crystal & symmetry & system & method & work function [eV] \\
\hline
FrInSnGe2Ir & P4/m & (100) surface & ML-DFT-r2SCAN & 3.18 \\
cubic ZnNi & Fd-3m & (111) surface plane & ML-DFT-PBEsol & 4.41 \\